ZnSe0.6875S0.3125/Mg0.75Hg0.25S heterojunction on GaAs(001) | ML-HSE06 with spin–orbit coupling (remark: this method failed a lab check) | VBM of ZnS0.3125Se0.6875 relative to Hg0.25Mg0.75S: 0.85 eV